Rough figures, taken from calculations and perturbed at random.

For substitutional C on the Ge site at the GaAs/Ge(110) interface (0.73×10¹⁴ per cm²), the approximate r2SCAN band offset shift (GaAs − Ge) is about 0.01 eV.
We report the approximate r2SCAN change in the band-edge discontinuities (germanium minus Si0.25Ge0.75) for Sn substituting for Ge or Si at the interface of Ge grown on Si0.25Ge0.75(001) (0.79×10¹⁴ per cm²) (remark: the alloy is an ordered stand-in) as 0.0 eV.
Applied to interstitial oxygen at the interface of GaAs grown on (001)-oriented germanium (0.78×10¹⁴ per cm²) (remark: a nearly equal site gives another shift), approximate r2SCAN gives the band offset shift (GaAs − Ge) as 0.0 eV.
The approximate r2SCAN prediction for the change in band lineup (Al0.5Ga0.5As minus GaAs) of a substitutional In impurity (Al or Ga site) at the Al0.5Ga0.5As/GaAs(001) interface (1.56×10¹⁴ per cm²) is about 0.00 eV.
Within the approximate r2SCAN approximation, the change in band lineup (Al0.25Ga0.75N minus GaN) for As in place of N at the interface of Al0.25Ga0.75N on GaN(0001) (2.85×10¹⁴ per cm²) takes the value -0.21 eV.
Result for the Al0.25Ga0.75N/GaN(0001) heterojunction with an interfacial P_N defect (2.85×10¹⁴ per cm²), approximate r2SCAN level, change in band lineup (Al0.25Ga0.75N minus GaN): -0.18 eV.
[approximate HSE06] The change in the band-edge discontinuities (germanium minus Si0.25Ge0.75) for Pb substituting for Ge or Si at the interface of Ge grown on Si0.25Ge0.75(001) (1.59×10¹⁴ per cm²) (remark: the alloy is an ordered stand-in) is 0.00 eV.
Our approximate r2SCAN estimate of the change in band lineup (In0.5Ga0.5P minus GaAs) for a substitutional Sb impurity (As or P site) at the In0.5Ga0.5P/GaAs(001) interface (1.56×10¹⁴ per cm²) is about 0.0 eV.
If you need the band offset shift (Si0.75Ge0.25 − Si) for Si0.75Ge0.25 on (110) Si with Sn substitution for either Ge or Si at the interface (1.19×10¹⁴ per cm²) (remark: the alloy is an ordered stand-in), approximate HSE06 gives 0.01 eV.
In this work, the change in band lineup (In0.5Al0.5As minus InP) for N in place of As or P at the interface of In0.5Al0.5As on InP(001) (1.43×10¹⁴ per cm²) at the approximate r2SCAN level is 0.0 eV.
The approximate r2SCAN result for the change in band lineup (In0.5Al0.5As minus InP) of N in place of As or P at the interface of In0.5Al0.5As on InP(001) (1.43×10¹⁴ per cm²) is about -0.02 eV.
